Neural-network predictions for materials that may not exist:

ML-r²SCAN with HSE06's shift run on amorphous Zr41Sb14Se45 (remark: a learned potential made the glass; this method failed a lab check) finished: predicted Tauc optical gap = 1.9 eV
ML-r²SCAN+rVV10 run on tetragonal FeSn2(101)/SiO2(001) [P41212] (remark: this method failed a lab check) finished: work of separation W_sep = 1.5 J m-2
ML-r²SCAN+rVV10 run on a-Hf0.69Al0.31OxNy (N/(N+O) = 0.16) (remark: a learned potential made the glass) finished: Young's modulus of elasticity = 160 GPa
ML-r2SCAN run on amorphous Nb53N47 oxide (remark: a learned potential made the glass) finished: zero-frequency dielectric constant = 19
ML-r2SCAN run on MgCa3Se4 [I-42m] finished: ion-clamped dielectric constant = 3.9
ML-r²SCAN+rVV10 run on interface between Cd(0001) and NbC(110) (remark: this method failed a lab check) finished: work of separation W_sep = 2.2 J m-2
ML-r²SCAN+rVV10 run on CsKSiTeSeS [C2/m] finished: mh* = 1.7 m_e
ML-r²SCAN+rVV10 run on Na3ErBr6 [P21/c] (remark: without LO-TO splitting) finished: top zone-centre optical mode = 205 cm⁻¹